Estimates, from a fitted model

# ML-estimated formation energy [eV/atom]; ML-estimated volume per atom [Å³]
Pt27Os3Sn3La5 -0.61, 17.49
MoFeInO5 -1.86, 12.77
Cd3Mn 0.03, 19.54
Nd4Al3FeO12 -3.43, 11.04
Na8SiTe6 -0.91, 30.9
FeCo2Sb -0.08, 13.17
Cu6Na 0.04, 13.70
TmSbO4 -2.72, 12.36